Machine-learning estimates, not calculations

Calculations on a Cl atom occupying a Si lattice site adjacent to a P atom occupying a Si lattice site in 4H-SiC with ML-predicted hybrid DFT (HSE06) (remark: shallow levels aren't counted) yield a triple donor level (2+/3+) above Ev of 0.64 eV.
Calculations on Sr on Hf's site next to interstitial Co in monoclinic HfO2 (space group P21/c) with ML-predicted hybrid DFT (HSE06) (remark: shallow levels aren't counted) yield a transition level (1+/3+) above Ev of 0.46 eV.